{"compound": "FrBiO2", "space_group": "C2/c", "method": "ML-r²SCAN+U", "remark": "without LO-TO splitting", "highest optical phonon frequency at Γ [1/cm]": 568}